Within ML-r2SCAN with HSE06's shift, amorphous Al57Si43 oxynitride with 7% N (remark: a learned potential made the glass; this method failed a lab check) is found to have a predicted optical band gap (Tauc) of 5.91 eV.
Within ML-r2SCAN with HSE06's shift, a-Ge6As3Te47S44 (at.%) (remark: a learned potential made the glass; this method failed a lab check) is found to have a predicted optical band gap (Tauc) of 0.79 eV.